Neural-network predictions for real and hypothetical materials

PrZnGa3 (space group I4mm, tetragonal); ML-r2SCAN; Poisson ratio 0.281
Hf3Ni3BiSi2 (space group C2, monoclinic); ML-r2SCAN; Poisson ratio 0.265